Within ML-r²SCAN, orthorhombic LaAu3Bi (space group Cmcm, #63) is found to have a D_calc of 13.0 g/cm^3.
CrMn3B8 (space group P63/mmc) was studied in ML-r²SCAN, where its transverse acoustic velocity equals 6.42 km s⁻¹.
Within ML-r²SCAN, tetragonal MgNiRhGaP (space group P4/nmm, #129) is found to have a solar absorptance αs (opaque) of 42.5 %.
Within ML-HSE06, Na2Te3O8 (space group P-1) is found to have a predicted electronic band gap Eg with SOC included of 3.84 eV.
A neutral Ge vacancy defect (v_{Ge}) in monoclinic La3Ni2Ge4 (space group C2/m, #12) (Ge-rich limit) was studied in ML-r²SCAN, where its total magnetic moment change ΔM equals 0.00 μ_B.
Within ML-HSE06, the (10-11) surface of ZnGeO3 (space group R-3) (from the bulk band edges) is found to have a CBM depth below vacuum of 4.66 eV.
Within ML-r²SCAN, tetragonal HfPd5B (space group P4/mmm, #123) is found to have a volume-specific absorption cross-section σ_abs/V of a small sphere in H₂O (400–700 nm) of 8.43 μm²/μm³.
Within ML-r²SCAN, RhMo2O6 (space group P42/mnm) is found to have a cohesion energy of 5.51 eV/atom.